Learned estimates of DFT results for real and hypothetical materials (not simulated directly)

According to ML-r2SCAN+U, monoclinic PbLa2ThW4O14 (space group C2/m, no. 12) (remark: without LO-TO splitting) has a highest optical phonon frequency at Γ of 780 1/cm.
At the ML-DFT-r2SCAN level, triclinic Y14Ge4O29F5 (space group P1, no. 1) shows an enthalpy of formation of -3.37 eV/atom.
At the ML-DFT-r2SCAN level, tetragonal Ba3CdON2 (space group P4/mmm, no. 123) shows an effective mass of electrons of 0.70 m₀.
According to ML-r2SCAN with HSE06 band edges, Au replacing As (Au_As) in monoclinic Be2Si2As3P (space group C2, no. 5) (at the chemical potential limit most favorable to the defect) (remark: further charges may be stable) has a defect formation energy at mid-gap of 2.20 eV.
At the ML model of the study of a defect (r2SCAN, against HSE06's band edges, with one trapped carrier's self-interaction removed) level, Sn replacing W (Sn_W) in orthorhombic magnesium tungsten nitride (Mg3WN4) (space group Pmn2_1, no. 31) (remark: further charges may be stable) shows an E_f(defect) at EF = (EV + EC)/2 for the most favorable chemical potentials of 3.87 eV.
According to ML-HSE06+SOC, the InAlN (In fraction 0.0625)/In0.1875Al0.375Ga0.4375N interface on GaN(0001) (remark: this method failed a lab check) has a CBM of In0.1875Al0.375Ga0.4375N relative to In0.0625Al0.9375N of -1.11 eV.
At the ML-DFT-r2SCAN level, hexagonal ScTaNbAlB8 (space group P6/mmm, no. 191) shows a plasma energy ħω_p of 4.49 eV.
According to ML-HSE06+SOC, the InGaP (In fraction 0.375)/InAlAs (In fraction 0.375) interface on InP(001) (remark: this method failed a lab check) has a CBM of In0.375Al0.625As relative to In0.375Ga0.625P of 0.21 eV.